Output of a DFT surrogate (not simulated directly):

Zr4Ti2In3C3 [C2/c] / ML-r²SCAN / plasma frequency 3.08 eV
orthorhombic LiY3Hg2 [#65], V_Li×, Li-rich regime / ML-r²SCAN / defect formation energy 0.85 eV